Q: What does ML-DFT (r2SCAN) give for Am$_5$Si$_2$BiO$_{13}$ (No. 6)?
A: The estimated band gap is 0.27 eV.

Q: What does ML-r²SCAN+rVV10 give for MoTe (No. 176)?
A: The estimated band gap is 0.00 eV.

Task: estimate the ML-DFT (r2SCAN) result for ScVAu4 (P4/mmm).
Answer: estimated band gap 0.00 eV

Task: estimate the ML-r²SCAN+rVV10 result for Fr$_3$CsNa$_4$TeS$_3$ (No. 129).
Answer: estimated band gap 2.27 eV

Task: estimate the ML-DFT (r2SCAN) result for NiCuAs (No. 129).
Answer: estimated band gap 0.00 eV

Q: What does ML-DFT (r2SCAN) give for NiRu$_2$Pd (No. 123)?
A: The estimated band gap is 0.00 eV.

Task: estimate the ML-DFT (r2SCAN) result for MnCoNiIn (No. 216).
Answer: estimated band gap 0.00 eV

Q: What does ML-DFT (r2SCAN) give for Ac3TiInGa2Si6 (Fddd)?
A: The estimated band gap is 0.00 eV.

Q: What does ML-DFT (r2SCAN) give for Nb2Ni4Pd (R-3m)?
A: The estimated band gap is 0.00 eV.

Task: estimate the ML-DFT (r2SCAN) result for Ni$_2$Ge$_3$ (No. 62).
Answer: estimated band gap 0.00 eV

Task: estimate the ML-DFT (r2SCAN) result for YZrPt$_6$ (No. 123).
Answer: estimated band gap 0.00 eV

Q: What does ML-DFT (r2SCAN) give for Y$_4$GaCSb (No. 63)?
A: The estimated band gap is 0.00 eV.

Task: estimate the ML-DFT (r2SCAN) result for LaMg4Zn2 (I4/mmm).
Answer: estimated band gap 0.00 eV

Q: What does ML-r²SCAN+rVV10 give for RbTi$_9$Ga$_4$Se$_{19}$ (No. 31)?
A: The estimated band gap is 0.00 eV.

Q: What does ML-DFT (r2SCAN) give for Dy10Al4Hg4Bi3 (Cmmm) (remark: 4f levels left out)?
A: The estimated band gap is 0.00 eV.

Q: What does ML-r²SCAN+rVV10 give for Hg$_2$CdTe$_3$ (No. 44)?
A: The estimated band gap is 0.00 eV.

Q: What does ML-DFT (r2SCAN) give for SbAgNiS3 (P212121)?
A: The estimated band gap is 0.74 eV.

Q: What does ML-DFT (r2SCAN) give for orthorhombic Ca2CeH8 (calcium cerium hydride) (Immm)?
A: The estimated band gap is 1.24 eV.

Task: estimate the ML-r²SCAN+rVV10 result for SrInGa2 (Cmcm).
Answer: estimated band gap 0.00 eV

Q: What does ML-r²SCAN+rVV10 give for C$_8$H$_{10}$Cu$_2$Ru$_3$NO$_2$ (No. 2)?
A: The estimated band gap is 0.50 eV.

Task: estimate the ML-DFT (r2SCAN) result for Sc$_2$TiNb$_5$Mo$_4$B$_8$C$_4$ (No. 65).
Answer: estimated band gap 0.00 eV

Q: What does ML-r²SCAN+rVV10 give for Ba$_7$SnBi$_2$O$_2$ (No. 139)?
A: The estimated band gap is 0.00 eV.

Q: What does ML-DFT (r2SCAN) give for BeZn2In4Pb2O13 (C2/c)?
A: The estimated band gap is 1.04 eV.

Task: estimate the ML-DFT (r2SCAN) result for YGa$_4$ (No. 139).
Answer: estimated band gap 0.00 eV

Q: What does ML-DFT (r2SCAN) give for ordered Sc$_3$GeTe$_{1.5}$S$_{0.5}$ (No. 12)?
A: The estimated band gap is 0.00 eV.

Task: estimate the ML-r²SCAN+rVV10 result for Ba$_6$NiHf$_5$O$_{18}$ (No. 166).
Answer: estimated band gap 1.79 eV

Task: estimate the ML-DFT (r2SCAN) result for ordered Sn$_2$SiTe$_{0.25}$Se$_{1.25}$S$_{2.5}$ (No. 1).
Answer: estimated band gap 1.82 eV

Q: What does ML-r²SCAN+rVV10 give for Cs$_{16}$La$_8$Ag$_7$PdF$_{48}$ (No. 82)?
A: The estimated band gap is 0.53 eV.

Task: estimate the ML-DFT (r2SCAN) result for NiPd$_2$Zn$_5$ (No. 139).
Answer: estimated band gap 0.00 eV

Q: What does ML-DFT (r2SCAN) give for CsHf$_4$O$_7$N (No. 84)?
A: The estimated band gap is 4.08 eV.

Q: What does ML-r²SCAN+rVV10 give for Ca$_3$Al$_2$Sb$_4$ (No. 58)?
A: The estimated band gap is 0.39 eV.

Q: What does ML-r²SCAN+rVV10 give for Pb$_2$InZnTe$_4$ (No. 166)?
A: The estimated band gap is 0.00 eV.